Surrogate-model predictions

1. As₂O₅(100) grown on TlBiS₂(101̄4): ML-estimated r2SCAN+rVV10 work per unit area to separate the interface into two free surfaces 1.27 J/m²